Note: every value here is a machine-learned estimate of the named method's result; none was calculated or measured. Some random noise has been added.

Density functional theory with ML-predicted r2SCAN+rVV10 puts the relaxed work of adhesion for the interface between NiAl(110) and fluorite-type CoSi2(110) containing H at a coverage of 0.55 ML (remark: this method has passed no lab check, and failed one on pairs that react) at 1.6 J/m².
For reference, the ML-predicted r2SCAN segregation energy for one B atom in an interstitial position at the junction of HfW2 and Si(110) (remark: an idealized interface) is -3.4 eV.
In the case of the vanadium interstitial placed at the In-on-Si(110) interface (remark: an idealized interface), the interface segregation energy from ML-predicted r2SCAN is -1.0 eV.
ML-predicted r2SCAN interfacial dopant segregation energy for the Pd_i defect at the interface of Sc3RuC4 (relaxed from COD 4302610) on Si(110) (remark: an idealized interface): -2.37 eV.
Modelling a defect pair in wurtzite BeO with the S interstitial next to an interstitial Ta atom with ML-predicted HSE06, one finds that the binding energy (separated minus paired, all defects neutral) is 5.1 eV.
For a system consisting of an extra Mo atom between lattice sites at the interface that SiGe(001) forms with V3Si (remark: an idealized interface), the ML-predicted r2SCAN interface segregation energy is -2.8 eV.
